Estimates, from a fitted model

# ML-estimated volume per atom [Å^3]; ML-estimated thermal conductivity [W/(m K)]
V2Co2S2O11: 12.1 2.73
Br4 H2 K2 O1 Sn1 (Pnma, No. 62): 26 0.51
K1 Mn1 O3 Sm1 (C2/m, No. 12): 15.3 2.23
Er3Ni29Si4Al10: 12.5 11.7
Ca5P3Cl: 24 1.94
Ba4 Cl2 S9 Si3: 27 0.89
Gd2MgTe2S2O14: 13.6 1.67
Bi3 Mg6 O21 Tb2 V3: 13.1 1.77
H6 K1 O14 S2 Yb3: 10.9 2.81
C3 Ca3 Fe2 O12: 11.2 5.3
H5 N2 O1 Pb1 S2 Sb1: 14.6 0.78
BaH2Se2: 24 2.01
Ag2 Mg1 S4 Sn1: 24 0.90
AgC5N6Ti3: 14.6 3.71
ZrF3: 16.4 13.8
V2Mn2O7Cl2: 14.5 2.59
Cs1 Li3 O5 Y2: 13.8 1.72
Ag3SBr0.74Cl0.26: 22 0.261
Cu1 Ge4 K1 Na1 O10: 13.7 2.84
Fe7.96Ce21Bi7Ru0.04C12: 22 1.54
Pb0.95Bi0.05PdVO9P2: 12.9 2.08
Li2LaH3C2O7: 10.6 1.69
CaNaP3O9: 12.7 1.73
As7 H5 K2 O14: 14.2 1.74
P4/nmm NaAsS: 24 1.42
F4 I1 Rb1: 19.6 0.69
Ca3Mn1.11Ru0.89O7: 11.7 2.17
B3 Lu1 O9: 13.3 5.4
Nb6Ge7: 16.6 10.6
KO6Si2Y: 14.1 2.98
K3 Na1 O4 Os1: 17.4 1.67
IrIn2: 20 26.4